Crystal & Space group & System & Theory & Remark & Result \\
\hline
In$_{5}$PdNiSr & P2$_{1}$/m & - & ML-r²SCAN & - & bulk modulus 66 GPa \\
a-Sb$_{43}$Ge$_{11}$Te$_{27}$S$_{19}$ & - & - & ML-r2SCAN with HSE06's shift & a learned potential made the glass; this method failed a lab check & estimated Tauc gap 0.54 eV \\
face-centered cubic Rh (111)/cubic ZnS (100) stack & - & - & ML-r2SCAN+rVV10 & this method failed a lab check & work of separation 2.21 J/m² \\
a-Zr$_{39}$Ni$_{45}$H$_{16}$ (ρ = 2.109 g/cm³) & - & - & ML-r²SCAN & a learned potential made the glass & static dielectric constant 17.0 \\
TaSnBaCsO$_{6}$ & F-43m & - & ML-HSE & - & estimated band gap 5.16 eV \\
InCu$_{5}$Pd$_{4}$(201) surface & P-1 & - & ML-r²SCAN & - & work function 4.73 eV \\
InSb$_{0.1875}$P$_{0.8125}$–Al$_{0.75}$In$_{0.25}$As heterointerface, coherently strained to (001)-oriented InP & - & - & ML-HSE06 + spin-orbit coupling & this method failed a lab check & electron barrier from the first layer into the second 0.61 eV \\
Bi$_{3}$LaTe$_{6}$ & P2$_{1}$/m & As-for-Te substitution (As$_{Te}$) & ML-HSE & further charges may be stable & transition level above valence band (0/-1) 0.00 eV \\
Ga$_{2}$TiY & Cmcm & - & ML-r2SCAN+rVV10 & - & bulk modulus 91 GPa \\
Hf$_{2}$NaNS$_{2}$ & P-3m1 & - & ML-r²SCAN & - & shear modulus 64 GPa \\
V3N & C2221 & (510) surface & ML-r²SCAN & - & work function 3.91 eV \\
a-Si$_{37}$Ge$_{14}$Te$_{43}$S$_{6}$ & - & - & an ML model of a learned potential & - & density 4.13 g/cm³ \\
ZnPt$_{2}$Ca$_{6}$ & Immm & - & ML-r²SCAN & - & plasma frequency 2.43 eV \\
GaN/Pr$_{0.6}$Hf$_{0.4}$O$_{1.7}$ interface & - & - & ML-r2SCAN with hybrid band edges & a learned potential made the glass; this method failed a lab check; 4f levels left out & electron barrier 1.71 eV \\
Be2PoTe & R3m & - & ML-r2SCAN and r2SCAN+rVV10 & - & static dielectric constant 9.0 \\
NaTaO$_{3}$–SrHfO$_{3}$ heterointerface, coherently strained to (001)-oriented SrHfO$_{3}$ & - & - & an ML model of a dielectric-dependent hybrid + spin-orbit coupling & this method failed a lab check & hole barrier from the first layer into the second 0.53 eV \\